Machine-learning estimates, not calculations

[estimated r2SCAN+rVV10] film of CoB (001) on TlAlF4 (001) (remark: this method failed a lab check: work of separation): separation work = 0.6 J/m^2
[estimated r2SCAN+rVV10] film of Ir (111) on KTaO3 (110) (remark: this method failed a lab check: work of separation): separation work = 1.25 J/m^2
[estimated r2SCAN+rVV10] film of YAg (100) on WC (11-20): separation work = 3.81 J/m^2
[estimated r2SCAN+rVV10] film of HfB2 (11-20) on V (111): separation work = 5.57 J/m^2